Surrogate-model predictions

crystal & method & remark & work of separation [J/m²] \\
\hline
YAg(100)/Al(100) interface & estimated r2SCAN+rVV10 & - & 2.53 \\
hexagonal YSi$_{2}$(10$\bar{1}$0)/monoclinic Al$_{2}$O$_{3}$(100) interface & estimated r2SCAN+rVV10 & this method failed a lab check: work of separation & 0.42 \\